Values estimated by a neural network for real and hypothetical materials (not simulated directly).

YGa$_2$–BAs(001) interface / ML-r²SCAN with HSE06 band edges (remark: this method failed a lab check) / electron barrier: 1.10 eV
1L SnS$_2$ contacted by Pd(111) / ML-r²SCAN+rVV10 with HSE06 band edges (remark: this method failed a lab check) / electron barrier: 0.38 eV
TaCu4Au (space group F-43m) / ML-r²SCANh / formation energy: -0.04 eV/atom
KTaO$_3$/La$_x$Bi$_{1-x}$LuO$_3$ (x = 0.5) interface, (001) orientation, at the in-plane lattice constant of KTaO$_3$ / an ML model of a dielectric-dependent hybrid + spin-orbit coupling (remark: this method failed a lab check) / hole barrier from the first layer into the second: -1.19 eV
C$_{44}$H$_{24}$N$_4$ (space group P-1, no. 2) / ML-r²SCAN+rVV10 / electron effective mass: 2.8 m_e
SrHfO$_3$/BaSn$_x$Ge$_{1-x}$O$_3$ (x = 0.25) interface, (001) orientation, at the in-plane lattice constant of La$_{0.5}$Bi$_{0.5}$Al$_{0.75}$Sc$_{0.25}$O$_3$ / an ML model of a dielectric-dependent hybrid + spin-orbit coupling (remark: this method failed a lab check) / electron barrier from the first layer into the second: -3.95 eV
I4/mcm SrS$_2$(001)/I4/mmm Th$_2$N$_2$Te(102) stack / ML-r²SCAN+rVV10 with HSE06 band edges / valence offset (film less substrate): -1.21 eV
LuMo in contact with ZrO$_2$, with 2 O/nm² at the interface / ML-r2SCAN meta-GGA (remark: a learned potential made the glass; this method failed a lab check) / effective work function: 3.53 eV
Dy$_5$SbS$_5$ (space group C2/m, no. 12), neutral $\mathrm{V_{S}}$, sulfur-rich environment / ML-r2SCAN meta-GGA / formation energy: 4.83 eV
RhSb2 (space group P21/c), Ag on Sb's site / ML-HSE06 hybrid DFT (remark: further charges may be stable) / transition level above valence band (+1/0): 0.01 eV
Cu(BrO$_3$)(OH) (space group Pnma, no. 62), temp. 300 K / ML-r²SCAN+rVV10 / isotopically pure lattice thermal conductivity: 2.51 W/(m K)
Fm-3m RbF(100)/P4$_2$/mnm MgF$_2$(110) stack / ML-r²SCAN+rVV10 with HSE06 band edges / valence offset (film less substrate): 1.78 eV
DyGaB$_4$ (space group P6/mmm, no. 191), (20-21)-oriented surface / ML-r2SCAN meta-GGA / surface energy: 1.68 J/m2
amorphous As$_{25}$Bi$_{59}$Zr$_{16}$ / ML-r²SCAN with HSE06's shift (remark: a learned potential made the glass; this method failed a lab check) / estimated Tauc gap: 1.03 eV
AuPdSn$_2$ (space group Pmc2$_1$, no. 26) / ML-r2SCAN meta-GGA / plasma frequency: 5.57 eV
amorphous Si67Al33 oxynitride with 10% N / ML-r²SCAN+rVV10 (remark: a learned potential made the glass) / formation energy: -2.79 eV/atom
Mg3Si5As6 (space group R3), (01-12) surface, from the bulk band edges / ML-HSE06 hybrid DFT / ionization potential: 5.29 eV
ZrIr$_3$–CdS(0001) interface / ML-r2SCAN meta-GGA / interface energy: 0.37 J/m²
crystalline Ti3TaC4 on amorphous ZrO2 with 7 O/nm² between them / ML-r2SCAN meta-GGA (remark: a learned potential made the glass; this method failed a lab check) / effective work function: 3.70 eV
MgY2SnO6 (space group R3), at 300 K / ML-r2SCAN meta-GGA / isotopically pure lattice thermal conductivity: 7.9 W/(m K)
Nb5Si3 on InAlAs2(110) / ML-r²SCAN with HSE06 band edges (remark: this method failed a lab check) / electron barrier: 0.45 eV
Zr$_6$Ga$_9$Co$_2$Ag$_4$Sn$_3$ (space group Immm, no. 71) / ML-r2SCAN meta-GGA / estimated band gap: 0.00 eV
amorphous Sn$_{0.78}$Al$_{0.22}$O$_x$N$_y$ (N/(N+O) = 0.25) / ML-r²SCAN+rVV10 (remark: a learned potential made the glass) / formation energy: -1.63 eV/atom
LiGaS2 (space group Pna21), (110) surface, from the bulk band edges / ML-HSE06 hybrid DFT / ionization potential: 7.24 eV